Machine-learning estimates, not calculations

[estimated r2SCAN+rVV10] orthorhombic IrSi(101) deposited on NaCl-type LiI(100) (remark: this method failed a lab check: work of separation): work of separation = 0.41 J/m²
[estimated r2SCAN+rVV10] hexagonal Hf(101̄1) deposited on cubic CoSi₂(111): work of separation = 4.01 J/m²
[estimated r2SCAN+rVV10] Cmcm SrSn(010) on Pca21 HfO2(110) (remark: this method failed a lab check: work of separation): work of separation = 1.55 J/m²
[estimated r2SCAN+rVV10] Sc(0001)/AlF₃(112̄0) stack (remark: this method failed a lab check: a work of adhesion's change between two substrates): work of separation = 1.33 J/m²
[estimated r2SCAN+rVV10] triclinic CaGe₂O₅(100) deposited on cubic AlP(110): work of separation = 0.89 J/m²
[estimated r2SCAN+rVV10] monoclinic Pt₃Si(110) deposited on palmierite-type Sr₃V₂O₈(0001) (remark: this method failed a lab check: work of separation): work of separation = 1.09 J/m²
[estimated r2SCAN+rVV10] β-Co(111) deposited on cubic Ge(111) (remark: this method failed a lab check: work of separation): work of separation = 2.55 J/m²
[estimated r2SCAN+rVV10] I4/mcm TiSb2(110) on Fm-3m AgBr(100) (remark: this method failed a lab check: work of separation): work of separation = 1.14 J/m²